Crystal, Symmetry, Case, Functional, Remark, Result
amorphous Si7Ge11Se43S39, -, -, ML-r2SCAN+D3, a learned potential made the glass, ΔE_f -0.2 eV per atom
Mg4ThTi5O16, Cm, -, ML-r2SCANh, -, formation energy per atom -3.3 eV per atom
a-Se60S16As15Ge9, -, -, ML-r2SCAN+rVV10, a learned potential made the glass, Young's modulus E 13 GPa
NaDySeO4, P212121, "(1 0 0) slab, from the bulk band edges", ML-r2SCAN+rVV10, 4f levels left out, ionization energy 5.8 eV
RbSO3F, P21/c, (0 0 1) slab, ML-r2SCAN, -, surface energy σ 0.1 J m⁻²
largely disordered Pb3Ru gate electrode on HfO2, -, -, ML-r2SCAN, a learned potential made the glass, unrelaxed interfacial separation energy per unit area 0.3 J m⁻²
a-SiO2/thallium oxide/a-HfO2 heterostructure, -, -, ML-r2SCAN, a learned potential made the glass; this method failed a lab check; the HfO2 is largely crystalline, V_t shift -1.16 V
amorphous Mn0.8B0.2 alloy, -, -, ML-r2SCAN, a learned potential made the glass, energy of formation 0.1 eV per atom
Hf(10-11) [P63/mmc]/K3Sb(0001) [P63/mmc] interface, -, -, ML-r2SCAN+rVV10, this method failed a lab check, work of separation 0.8 J m⁻²
amorphous Ge14Te69Se17, -, -, ML-r2SCAN+rVV10, a learned potential made the glass, Young's modulus E 18 GPa
Ag(100)–1L PbI2 interface, -, -, ML-r2SCAN+rVV10 with HSE06 band edges, this method failed a lab check, Schottky barrier Φ_n -0.2 eV
LaBe3AlAs2N, Cm, -, ML-r2SCAN, -, bulk elastic modulus 96 GPa
BiGa2S4, P4/nnc, "P replacing S, at the defect's most favorable μ limit", ML-r2SCAN with HSE06 band edges, further charges may be stable, energy of defect formation with the Fermi level at the gap centre 0.7 eV
HfSn6S8, Fm-3m, (311) surface, an ML model of the study of adsorption in HSE06+D4 (starting from r2SCAN's structures), -, adsorption energy E_ads of CO calculated using HSE06 with the D4 dispersion correction -0.5 eV
NbAsBr, P4/mmm, -, ML-r2SCAN+rVV10, -, modulus of rigidity 32 GPa
Nb2CrB6, P6/mmm, -, ML-r2SCAN, -, bulk elastic modulus 266 GPa
Cs2NaErCl6, Fm-3m, Mg replacing Er, ML-HSE06, further charges may be stable; 4f levels left out, (+/0) charge transition level above the VBM 0.9 eV
LaOF(101) [P4/nmm] on a ZnSe(100) [F-43m] substrate, -, -, ML-r2SCAN+rVV10 with HSE06 band edges, -, valence band offset of LaOF with respect to ZnSe -2.1 eV
Sr0.5Pb0.5Zr0.75Sn0.25O3/SrHfO3 on SrHf0.75Ti0.25O3(001), -, -, an ML model of a dielectric-dependent hybrid + SOC, this method failed a lab check, conduction band offset of SrHfO3 with respect to Sr0.5Pb0.5Zr0.75Sn0.25O3 1.0 eV
K3Rb8At2Se3Cl7, C2, -, ML-HSE06, -, estimated VBM–CBM gap 2.4 eV
Fd-3m ZrW2(100) on P21/c HfO2(111), -, -, ML-r2SCAN+rVV10, this method failed a lab check, work of separation 2.4 J m⁻²
LaSi5B6P, P21/m, "(1 0 0) slab, from the bulk band edges", ML-r2SCAN, -, ionization energy 4.5 eV
Ca4Ni4SbO3(PO4)(P2O7)3, P1, -, ML-r2SCAN+U, -, bulk elastic modulus 91 GPa
"amorphous TiO2/La2O3/B2O3-doped SiO2 (11.1 mol% TiO2, 7.2 mol% La2O3 and 3.9 mol% B2O3)", -, -, ML-r2SCAN with HSE06's shift, a learned potential made the glass; this method failed a lab check, estimated E_g (Tauc) 4.9 eV